Ni5VN4F2 (#38) was studied in ML-r²SCAN, where its estimated energy gap equals 0.00 eV.

Within ML-r2SCAN+U, Cs2K3Li10Sc5F30 (#217) (temperature: 300 K) is found to have a monoisotopic lattice thermal conductivity of 1.24 W m-1 K-1.

amorphous Si93Mg7 oxide was studied in ML-r²SCAN (remark: a learned potential made the glass), where its estimated Eg including tail states equals 4.91 eV.

a ZrNi3 contact to InAlAs2 (110) was studied in ML-r2SCAN with HSE06 band edges (remark: this method failed a lab check), where its Schottky barrier Φn equals 0.43 eV.

Within ML-r²SCAN, titanium indium gallium germanide (Ti4InGa3Ge2) (#12) is found to have a bare plasma frequency ωpl of 2.68 eV.

A silicon atom occupying an iron lattice site in tantalum iron aluminum antimonide (Ta2Fe3AlSb) (#160) was studied in ML-DD-RSH-CAM (remark: further charges may be stable), where its trap level Et − Ev (+1/0) equals 0.87 eV.

Y2Hf6Ta2Ti2TeO26 (#10) was studied in ML-r²SCAN, where its incompressibility equals 180 GPa.

Within ML-r2SCAN+rVV10 with HSE06 band edges, Li on Mn's site in MgMnSe2 (P-4m2) (remark: further charges may be stable) is found to have a trap level Et − Ev (0/−1) of 0.94 eV.

Within ML-r²SCAN, the (100) surface of CsBaYWO6 (F-43m) (from the bulk band edges) is found to have an ionization potential of 4.45 eV.

A boron atom occupying a silicon lattice site in Al2SiO5 (#2) was studied in ML-r2SCAN with HSE06 band edges (remark: further charges may be stable), where its trap level Et − Ev (0/−1) equals 2.22 eV.

Within ML-r²SCAN, the K-Al-Ga-Sn compound K3Al2Ga9Sn9 (#107) is found to have an estimated energy gap of 0.00 eV.

indium (101) in contact with lithium fluoride (001) was studied in ML-r2SCAN+rVV10 (remark: this method failed a lab check), where its separation work equals 0.26 J/m2.

Within ML-r²SCAN, the (01-12) surface of Mg4As2O9 (P-3c1) is found to have an ionization potential of 6.34 eV.

Within ML-r²SCAN, a dilute Ga solute in Pt (Fm-3m) is found to have a ΔH_sol (elemental solute reference) of -1.84 eV.

Within ML-r2SCAN, quasi-harmonic to first order, cobalt gallium germanide (Co6GaGe) (#225) is found to have a r²SCAN orientation-averaged coefficient of linear thermal expansion at room temperature of 13.3 10⁻⁶/K.

A (101)-oriented surface of ZnGa2SiP4 (#121) was studied in ML-RPBE, where its ΔE_H (RPBE) equals -0.05 eV.

A (010)-oriented surface of nickel palladium oxide (Ni6PdO8) (#71) was studied in ML-r²SCAN, where its γ_surf equals 1.20 J/m2.

Within ML-r2SCANh, Sr2Nb2O7 (Cmcm) is found to have an optical permittivity ε_opt of 4.30.

HfPt/alumina, with 2 O/nm² at the interface was studied in ML-r²SCAN (remark: a learned potential made the glass; this method failed a lab check), where its Φm,eff equals 3.93 eV.

amorphous Ge29Si39Te28Se4 was studied in ML-r2SCAN+rVV10 (remark: a learned potential made the glass), where its mass density ρm equals 4.39 g/cm³.

CsLiAmO3 (Cmcm) was studied in ML-r²SCAN, where its incompressibility equals 55 GPa.

The (401) surface of Y6SnSb2Te3 (C2/m) was studied in ML-RPBE, where its ΔE_H (RPBE) equals 0.22 eV.

A (010)-oriented surface of ScSiO2N (#33) was studied in ML-r²SCAN, where its γ_surf equals 1.45 J/m2.

a-Si–Ge–Ca–O–N (23.2 at.% Si, 8.7 at.% Ge, 7.5 at.% Ca, 39.4 at.% O and 21.2 at.% N) was studied in ML-r2SCAN with HSE06's shift (remark: a learned potential made the glass; this method failed a lab check), where its estimated optical gap E_opt from Tauc extrapolation equals 4.71 eV.